Surrogate-model predictions

When hexagonal PtSn(10-10)/orthorhombic NiSi(001) is calculated with ML-r²SCAN+rVV10, the work of separation is 2.16 J/m².

We ran ML-r²SCAN+rVV10 on orthorhombic PdS2(001)/monoclinic XeF4(10-2) and found that its work of separation is 0.22 J/m².

We ran ML-r²SCAN+rVV10 on cuprite Cu2O(110)/tetragonal K2UO4(001) and found that its work of separation is 1.01 J/m².

When I41md TaP(101) on R-3m Bi2Te3(0001) is calculated with ML-r²SCAN+rVV10 (remark: this method failed a lab check: work of separation), the work of separation is 1.12 J/m².